Estimated by a model fitted to DFT

Q: What does ML-r²SCAN+rVV10 give for Im-3m Mo(100) on I4/mcm Pt3Ge(112)?
A: The work of separation (WoS) is 4.67 J m-2.

Task: estimate the ML-r²SCAN+rVV10 result for W(110) [Im-3m]/MgAs4(101) [P41212] (remark: this method failed a lab check: work of separation).
Answer: work of separation (WoS) 2.48 J m-2

Q: What does ML-r²SCAN+rVV10 give for LuIr2(100) [Fd-3m]/TiAl3(001) [I4/mmm]?
A: The work of separation (WoS) is 4.67 J m-2.

Q: What does ML-r²SCAN+rVV10 give for MgCu2(111) [Fd-3m]/NiMnSb(100) [F-43m]?
A: The work of separation (WoS) is 2.88 J m-2.

Q: What does ML-r²SCAN+rVV10 give for Pm-3m Pd3Sn(100) on Fm-3m LaSb(100)?
A: The work of separation (WoS) is 2.4 J m-2.

Task: estimate the ML-r²SCAN+rVV10 result for ScTaO4(010) [P2/c]/Sr2Ge(100) [Pnma].
Answer: work of separation (WoS) 1.08 J m-2

Q: What does ML-r²SCAN+rVV10 give for NdZn(110) [Pm-3m]/RbSmO2(10-14) [R-3m] (remark: this method failed a lab check: work of separation)?
A: The work of separation (WoS) is 1.2 J m-2.

Q: What does ML-r²SCAN+rVV10 give for BaMgF4(010) [Cmc21]/SmSI(0001) [R-3m]?
A: The work of separation (WoS) is 0.24 J m-2.

Q: What does ML-r²SCAN+rVV10 give for Co(10-10) [P63/mmc]/Ag(111) [Fm-3m]?
A: The work of separation (WoS) is 2.77 J m-2.

Task: estimate the ML-r²SCAN+rVV10 result for NdZn(111) [Pm-3m]/Ni2In3(01-11) [P-3m1].
Answer: work of separation (WoS) 2.29 J m-2

Q: What does ML-r²SCAN+rVV10 give for TaB2(0001) [P6/mmm]/HfMo2(100) [Fd-3m]?
A: The work of separation (WoS) is 5.44 J m-2.

Q: What does ML-r²SCAN+rVV10 give for K(111) [Im-3m]/Ti2AlC(0001) [P63/mmc]?
A: The work of separation (WoS) is 0.92 J m-2.